Values estimated by a neural network (not calculations)

| Formula | Symmetry | Case | Functional | Remark | Result |
|---|---|---|---|---|---|
| Al<sub>0.75</sub>Ga<sub>0.25</sub>As<sub>0.1875</sub>Sb<sub>0.8125</sub>/In<sub>0.375</sub>Al<sub>0.5</sub>Ga<sub>0.125</sub>As<sub>0.5</sub>Sb<sub>0.5</sub> interface on AlSb(001) | - | - | ML-HSE06+SOC | this method failed a lab check | ΔE<sub>c</sub> (In<sub>0.375</sub>Al<sub>0.5</sub>Ga<sub>0.125</sub>As<sub>0.5</sub>Sb<sub>0.5</sub> relative to Al<sub>0.75</sub>Ga<sub>0.25</sub>As<sub>0.1875</sub>Sb<sub>0.8125</sub>) -0.4 eV |
| intermetallic Mn<sub>2</sub>GaRh | P6/mmm, no. 191 | - | ML-DFT-r2SCAN | - | estimated band gap E<sub>g</sub> 0.0 eV |
| a-(SiO<sub>2</sub>)<sub>0.85</sub>(BaO)<sub>0.15</sub> | - | - | ML-r2SCAN+rVV10 | a learned potential made the glass | dens. 2.8 g cm⁻³ |
| Ti<sub>5</sub>Se<sub>4</sub>(100)/CaS(100) interface | - | - | ML-r2SCAN+rVV10 with HSE06 band edges | this method failed a lab check | electron barrier height 1.0 eV |
| Cr4MoO3F10 | Im-3 | - | ML-r2SCAN+U and HSE06 | - | static k value 8 |
| Os(0001)/MgO(110) stack | - | - | ML-r2SCAN+rVV10 | this method failed a lab check | work of separation 2.2 J/m² |
| TiB/ZnO(0001) metal-semiconductor junction | - | - | ML-DFT-r2SCAN | - | specific interfacial energy -2.9 J/m² |
| Ca<sub>6</sub>CuInS<sub>10</sub>Zr | C2/m, no. 12 | vacancy on the S sublattice | ML-r2SCAN+rVV10 with HSE06 band edges | further charges may be stable | (1-/0) defect level above the top of the valence band 1.8 eV |
| lithium magnesium aluminum sulfide (LiMg<sub>2</sub>AlS<sub>4</sub>) | P2<sub>1</sub>, no. 4 | neutral vacancy on the S sublattice, S-rich | ML-r2SCAN+rVV10 | - | ΔE<sub>f</sub> 4.4 eV |
| Sc7Se6S | P-6m2 | - | ML-DFT-r2SCAN | - | estimated band gap E<sub>g</sub> 0.0 eV |
| Nd₅Si₃C | P6₃/mcm, no. 193 | - | ML-DFT-r2SCAN | - | plasma energy 1.8 eV |
| F<sub>7</sub>O<sub>4</sub>Y<sub>5</sub> | P1, no. 1 | Y on the F site | ML-r2SCAN with HSE06 band edges | further charges may be stable | (1-/0) defect level above the top of the valence band 5.2 eV |
| amorphous Te45Nb44Ba11 oxide | - | - | ML-r2SCAN with HSE06's shift | a learned potential made the glass; this method failed a lab check | estimated Tauc gap 3.8 eV |
| BaY2O4 | Pnma | - | ML-r2SCAN, quasi-harmonic to first order | - | mean linear thermal expansion coefficient at room temperature from r2SCAN 10 ppm/°C |
| Pb(111)/MgGa<sub>2</sub>O<sub>4</sub>(001) stack | - | - | ML-r2SCAN+rVV10 | this method failed a lab check | work of separation 0.4 J/m² |
| PbGe<sub>0.5</sub>Zr<sub>0.5</sub>O<sub>3</sub>/Y<sub>0.5</sub>La<sub>0.5</sub>ScO<sub>3</sub> interface on PbTiO<sub>3</sub>(001) | - | - | an ML model of a dielectric-dependent hybrid+SOC | this method failed a lab check | ΔE<sub>v</sub> (PbZr<sub>0.5</sub>Ge<sub>0.5</sub>O<sub>3</sub> relative to La<sub>0.5</sub>Y<sub>0.5</sub>ScO<sub>3</sub>) 0.7 eV |